# ML estimates

Q: What does ML-HSEsol give for tetragonal Ca₂ZrS₄ [I4/mmm, tetragonal]?
A: The formation energy per atom is -1.98 eV/atom.

Task: estimate the ML-r2SCAN+rVV10 with HSE06 band edges result for rhombohedral LiCoO₂(101̄4) on cubic Si(111), lattice match 2.
Answer: valence band offset E_v(film) − E_v(substrate) -2.00 eV

Task: estimate the ML-r2SCAN+rVV10 result for tetragonal Mg₄CdSe₅(123) [I4̄, tetragonal].
Answer: VBM depth below vacuum 6.41 eV

Q: What does ML-DFT-r2SCAN give for monoclinic Zn₃W₂O₉(001) [P2₁/m, monoclinic]?
A: The surface energy γ is 0.45 J/m^2.